Surrogate-model predictions

Q: What does estimated r2SCAN+rVV10 give for P6/mmm TiB2(10-11) on R-3m NaN3(11-20) (remark: this method failed a lab check: work of separation)?
A: The interface separation energy is 0.79 J/m2.

Q: What does estimated r2SCAN+rVV10 give for Cmc21 Ge2ON2(010) on Fm-3m Be2C(111)?
A: The interface separation energy is 2.32 J/m2.

Task: estimate the estimated r2SCAN+rVV10 result for Sb(0001) (R-3m) with an YbHg(100) (Pm-3m) overlayer.
Answer: interface separation energy 1.5 J/m2

Q: What does estimated r2SCAN+rVV10 give for CaF2(110) (Fm-3m) with a TiSi2(021) (Cmcm) overlayer (remark: this method failed a lab check: work of separation)?
A: The interface separation energy is 0.39 J/m2.

Task: estimate the estimated r2SCAN+rVV10 result for P63/mmc Ru(10-10) on Cmcm YGe(010).
Answer: interface separation energy 4.1 J/m2

Q: What does estimated r2SCAN+rVV10 give for NdCd(110) (Pm-3m) with a NiSi2(110) (Fm-3m) overlayer?
A: The interface separation energy is 2.7 J/m2.

Task: estimate the estimated r2SCAN+rVV10 result for Gd2Ti2O7(110) (Fd-3m) with a GeS(001) (Pnma) overlayer.
Answer: interface separation energy 0.59 J/m2

Task: estimate the estimated r2SCAN+rVV10 result for LaGaO3(001) (Pnma) with a K2SiF6(110) (Fm-3m) overlayer.
Answer: interface separation energy 0.53 J/m2

Q: What does estimated r2SCAN+rVV10 give for Ho2O3(110) (Ia-3) with a K3OI(110) (Pm-3m) overlayer?
A: The interface separation energy is 0.51 J/m2.

Task: estimate the estimated r2SCAN+rVV10 result for LuIr2(100) (Fd-3m) with a VN(100) (Fm-3m) overlayer.
Answer: interface separation energy 2.48 J/m2

Task: estimate the estimated r2SCAN+rVV10 result for the Si-ended CoSi(111)–Tl(0001) interface (remark: this method has passed no lab check, and failed one on pairs that react).
Answer: work of interfacial separation per unit area 1.75 J/m2

Task: estimate the estimated r2SCAN+rVV10 result for P42/mnm TaO2(100) on Pnma NiSi(111).
Answer: interface separation energy 1.57 J/m2

Q: What does estimated r2SCAN+rVV10 give for Cr3C(010) (Pnma) with an Ac(111) (Fm-3m) overlayer?
A: The interface separation energy is 3.22 J/m2.

Task: estimate the estimated r2SCAN+rVV10 result for W2B(101) (I4/mcm) with a Nb2AlC(10-10) (P63/mmc) overlayer.
Answer: interface separation energy 3.34 J/m2

Task: estimate the estimated r2SCAN+rVV10 result for Y2Ti2O7(110) (Fd-3m) with a Ta6S(100) (C2/c) overlayer (remark: this method failed a lab check: work of separation).
Answer: interface separation energy 1.5 J/m2

Task: estimate the estimated r2SCAN+rVV10 result for CoGe2(201) (Cmce) with a SrRuO3(100) (Pnma) overlayer.
Answer: interface separation energy 1.9 J/m2

Task: estimate the estimated r2SCAN+rVV10 result for RbPrSe2(0001) (R-3m) with an Au(111) (Fm-3m) overlayer (remark: this method failed a lab check: work of separation).
Answer: interface separation energy 0.47 J/m2

Q: What does estimated r2SCAN+rVV10 give for B6O(01-12) (R-3m) with a PtGe(001) (Pnma) overlayer (remark: this method failed a lab check: work of separation)?
A: The interface separation energy is 2.29 J/m2.

Task: estimate the estimated r2SCAN+rVV10 result for Cu2HgSiTe4(110) (I-42m) with a CdSnP2(110) (I-42d) overlayer.
Answer: interface separation energy 0.87 J/m2

Task: estimate the estimated r2SCAN+rVV10 result for the NiGe(011)–Ni(001) interface (remark: this method has passed no lab check, and failed one on pairs that react).
Answer: work of interfacial separation per unit area 3.31 J/m2

Task: estimate the estimated r2SCAN+rVV10 result for SmRh(100) (Pm-3m) with a ZrTe(11-20) (P-6m2) overlayer.
Answer: interface separation energy 2.83 J/m2

Q: What does estimated r2SCAN+rVV10 give for ThTe(111) (Pm-3m) with a TaSb2(10-1) (C2/m) overlayer?
A: The interface separation energy is 2.33 J/m2.

Q: What does estimated r2SCAN+rVV10 give for Ba5Nb4O15(0001) (P-3m1) with a LaPd3(111) (Pm-3m) overlayer (remark: this method failed a lab check: work of separation)?
A: The interface separation energy is 1.58 J/m2.

Q: What does estimated r2SCAN+rVV10 give for HgF2(111) (Fm-3m) with an InSe(0001) (P63/mmc) overlayer?
A: The interface separation energy is 0.5 J/m2.